Crystal  Method  Remark  Result
LaAlxGa1−xO3 (x = 0.75)–NaSbO3 heterointerface, coherently strained to (001)-oriented Ca0.5Pb0.5Zr0.5Ge0.5O3  an ML model of a dielectric-dependent hybrid + SOC  this method failed a lab check  E_v(LaAl0.75Ga0.25O3) - E_v(NaSbO3) 0.72 eV
AgNbO3–BaSnO3 heterointerface, coherently strained to (001)-oriented PbSnO3  an ML model of a dielectric-dependent hybrid + SOC  this method failed a lab check  E_v(AgNbO3) - E_v(BaSnO3) 1.24 eV
SrHfxTi1−xO3 (x = 0.5)–NaSbO3 heterointerface, coherently strained to (001)-oriented K0.5Ag0.5Ta0.75Sb0.25O3  an ML model of a dielectric-dependent hybrid + SOC  this method failed a lab check  E_v(SrHf0.5Ti0.5O3) - E_v(NaSbO3) 0.48 eV
PbTiO3–BaTixGe1−xO3 (x = 0.25) heterointerface, coherently strained to (001)-oriented CaZr0.5Hf0.5O3  an ML model of a dielectric-dependent hybrid + SOC  this method failed a lab check  E_v(PbTiO3) - E_v(BaTi0.25Ge0.75O3) 1.02 eV
AgNbO3/SrHf0.5Sn0.5O3 on AgNbO3(001)  an ML model of a dielectric-dependent hybrid + SOC  this method failed a lab check  E_v(AgNbO3) - E_v(SrHf0.5Sn0.5O3) 1.45 eV
KxNa1−xNbO3 (x = 0.5)–BaxSr1−xZrO3 (x = 0.5) heterointerface, coherently strained to (001)-oriented LaSc0.5In0.5O3  an ML model of a dielectric-dependent hybrid + SOC  this method failed a lab check  E_v(K0.5Na0.5NbO3) - E_v(Ba0.5Sr0.5ZrO3) 0.62 eV
β-In0.5Ga1.5O3/β-Al0.5In0.25Ga1.25O3 on β-Ga2O3(010)  an ML model of a dielectric-dependent hybrid + SOC  this method failed a lab check  E_v(β-In0.5Ga1.5O3) - E_v(β-Al0.5In0.25Ga1.25O3) -0.05 eV
PbHfxTi1−xO3 (x = 0.75)–KTaxNb1−xO3 (x = 0.75) heterointerface, coherently strained to (001)-oriented PbHf0.75Ti0.25O3  an ML model of a dielectric-dependent hybrid + SOC  this method failed a lab check  E_v(PbHf0.75Ti0.25O3) - E_v(KTa0.75Nb0.25O3) 0.76 eV